# Predictions of a model fitted to DFT for materials that may not exist (not calculations)

We ran ML-DFT-r2SCAN on tetragonal GdZrGe (I4/mmm) (remark: without LO-TO splitting) and found that its highest phonon wavenumber at q = 0 (without LO–TO splitting) is 209 cm⁻¹.
We ran ML-DFT-r2SCAN on rhombohedral LaMoN3 (R3c) (remark: without LO-TO splitting) and found that its highest phonon wavenumber at q = 0 (without LO–TO splitting) is 931 cm⁻¹.
When tetragonal Nd2BeIn2O7 (P-42_1m) is calculated with ML-DFT-r2SCAN (remark: without LO-TO splitting), the highest phonon wavenumber at q = 0 (without LO–TO splitting) is 802 cm⁻¹.
When orthorhombic BeCl2 (Ibam) is calculated with ML-r2SCAN+rVV10 (remark: without LO-TO splitting), the highest phonon wavenumber at q = 0 (without LO–TO splitting) is 670 cm⁻¹.
When orthorhombic KTlSbF5 (Cmcm) is calculated with ML-DFT-r2SCAN (remark: without LO-TO splitting), the highest phonon wavenumber at q = 0 (without LO–TO splitting) is 521 cm⁻¹.
We ran ML-r2SCAN+rVV10 on orthorhombic FePd2O6 (Pmma) (remark: without LO-TO splitting) and found that its highest phonon wavenumber at q = 0 (without LO–TO splitting) is 672 cm⁻¹.
We ran ML-DFT-r2SCAN on monoclinic Ho2CuSc4O10 (P2_1/c) (remark: without LO-TO splitting) and found that its highest phonon wavenumber at q = 0 (without LO–TO splitting) is 688 cm⁻¹.
When tetragonal AgBTe2 (I-42d) is calculated with ML-r2SCANh (remark: without LO-TO splitting), the highest phonon wavenumber at q = 0 (without LO–TO splitting) is 544 cm⁻¹.
When orthorhombic Ag3InAs2 (Ibam) is calculated with ML-DFT-r2SCAN (remark: without LO-TO splitting), the highest phonon wavenumber at q = 0 (without LO–TO splitting) is 212 cm⁻¹.
When NaMgSnPS (P63mc) is calculated with ML-r2SCAN+rVV10 (remark: without LO-TO splitting), the highest phonon wavenumber at q = 0 (without LO–TO splitting) is 379 cm⁻¹.
When rhombohedral Zn8Ga15SbO32 (R-3m) is calculated with ML-DFT-r2SCAN (remark: without LO-TO splitting), the highest phonon wavenumber at q = 0 (without LO–TO splitting) is 689 cm⁻¹.
We ran ML-HSEsol on tetragonal Sm3Y3Cu4Sn4S16 (P-42_1c) (remark: without LO-TO splitting) and found that its highest phonon wavenumber at q = 0 (without LO–TO splitting) is 360 cm⁻¹.
When tetragonal BiVO4 (I4_1/amd) is calculated with ML-DFT-r2SCAN (remark: without LO-TO splitting), the highest phonon wavenumber at q = 0 (without LO–TO splitting) is 890 cm⁻¹.
When (AsH4)2Mo2O8 (P21/c) is calculated with ML-r2SCAN+rVV10 (remark: without LO-TO splitting), the highest phonon wavenumber at q = 0 (without LO–TO splitting) is 3309 cm⁻¹.
When triclinic NbH6C10N4F6 (P-1) is calculated with ML-r2SCAN+rVV10 (remark: without LO-TO splitting), the highest phonon wavenumber at q = 0 (without LO–TO splitting) is 3070 cm⁻¹.
We ran ML-DFT-r2SCAN on CaSrSi (P4122) (remark: without LO-TO splitting) and found that its highest phonon wavenumber at q = 0 (without LO–TO splitting) is 250 cm⁻¹.